| formula | symmetry | case | theory | defect formation energy [eV] |
|---|---|---|---|---|
| trigonal iron cobalt antimonide Fe2Co3Sb | P-3m1 | neutral Sb monovacancy, Sb-rich | ML-r2SCAN | 1.50 |
| triclinic C16H12Cl3NO4 | P1 | neutral O monovacancy, O-rich | ML-r2SCAN+U | 1.69 |
| trigonal Zn15Te9S2O4 | P-3 | neutral Zn monovacancy, Zn-rich | ML-r2SCAN | 1.57 |
| tetragonal strontium tantalum oxide Sr3Ta2O7 | I4/mmm | neutral O monovacancy, O-rich | ML-r2SCAN | 6.19 |
| orthorhombic KSbTeO6 | Imma | neutral O monovacancy, O-rich | ML-HSE06 | 2.36 |
| monoclinic manganese(III) oxide | C2/c | neutral O monovacancy, O-rich | ML-r2SCAN | 3.41 |
| orthorhombic Ba8Ti3In12CO34 | P21212 | neutral O monovacancy, O-rich | ML-r2SCAN | 2.21 |
| NbCoGe | P-62m | neutral Co vacancy, Co-rich | ML-r2SCAN | 0.95 |